Surrogate-model predictions for materials that may not exist

CuAu(101) on yttrium orthosilicate (−111) by ML-r2SCAN+rVV10 with HSE06 band edges → electron barrier 3.38 eV
Ga6VAl (Pm-3) by ML-r2SCAN meta-GGA → formation energy -0.05 eV/atom
orthorhombic MgSiAsP (I212121) by ML-r2SCAN meta-GGA → electronic permittivity by r2SCAN 8.2
osmium(0001)/1L-ZrSe2 contact by ML-r2SCAN+rVV10 → unrelaxed work of separation 1.47 J/m²